Machine-learning estimates, not calculations

YGe(111) (Cmcm) on top of BaPd(010) (Cmcm) | ML-predicted r²SCAN+rVV10 | work of separation W_sep: 0.98 J/m2
Fm-3m ZrN(100) on Pm-3m YB6(110) | ML-predicted r²SCAN+rVV10 | work of separation W_sep: 2.32 J/m2
YB₁₂(110) (Fm3̄m) on top of YF₃(010) (Pnma) | ML-predicted r²SCAN+rVV10 (remark: this method failed a lab check: work of separation) | work of separation W_sep: 0.58 J/m2
BeTe(100) (F4̄3m) on top of AgIn₅Se₈(001) (P4̄2m) | ML-predicted r²SCAN+rVV10 | work of separation W_sep: 0.98 J/m2
InN(112̄0) (P6₃mc) on top of CuSbS₂(001) (Pnma) | ML-predicted r²SCAN+rVV10 | work of separation W_sep: 1.24 J/m2
TaSi₂(101̄0) (P6₄22) on top of BiPO₄(101̄0) (P3₁21) | ML-predicted r²SCAN+rVV10 (remark: this method failed a lab check: work of separation) | work of separation W_sep: 1.91 J/m2
Fm-3m ScS(100) on I41md TaAs(103) | ML-predicted r²SCAN+rVV10 | work of separation W_sep: 1.35 J/m2
SrSn₂As₂(0001) (R3̄m) on top of Cr(110) (Im3̄m) | ML-predicted r²SCAN+rVV10 | work of separation W_sep: 1.51 J/m2
PbI₂(0001) (P6₃mc) on top of NaF(100) (Fm3̄m) | ML-predicted r²SCAN+rVV10 | work of separation W_sep: 0.18 J/m2
Mg(0001)/V-terminated A15-structured V₃Si(111) interface | ML-predicted r²SCAN+rVV10 (remark: this method has passed no lab check, and failed one on pairs that react) | work of separation W_sep: 2.3 J/m2
P63/mmc Nb4AlC3(0001) on Cmcm TaB(001) | ML-predicted r²SCAN+rVV10 | work of separation W_sep: 4.65 J/m2
PaAs(100) (Fm3̄m) on top of AuSn₄(010) (Ccce) | ML-predicted r²SCAN+rVV10 | work of separation W_sep: 1.37 J/m2
Pm-3m ScRh3(111) on Fm-3m Ni(100) | ML-predicted r²SCAN+rVV10 | work of separation W_sep: 4.26 J/m2
YMg(100) (Pm3̄m) on top of SnO(001) (P4/nmm) | ML-predicted r²SCAN+rVV10 (remark: this method failed a lab check: work of separation) | work of separation W_sep: 1.03 J/m2
Sn(100)/X1 oxyorthosilicate-structured La₂SiO₅(100) interface | ML-predicted r²SCAN+rVV10 (remark: this method failed a lab check: a work of adhesion's change between two substrates) | work of separation W_sep: 0.67 J/m2
Fd-3m LaRu2(111) on Im-3m Ta(111) | ML-predicted r²SCAN+rVV10 | work of separation W_sep: 3.88 J/m2
TaSb₂(101̄) (C2/m) on top of TbHg(100) (Pm3̄m) | ML-predicted r²SCAN+rVV10 | work of separation W_sep: 2.51 J/m2
Ti₃Al(202̄1) (P6₃/mmc) on top of Pt₂Si(112) (I4/mmm) | ML-predicted r²SCAN+rVV10 | work of separation W_sep: 4.08 J/m2
TmMg(100) (Pm3̄m) on top of Cu₃Al(001) (Pmmn) | ML-predicted r²SCAN+rVV10 | work of separation W_sep: 2.94 J/m2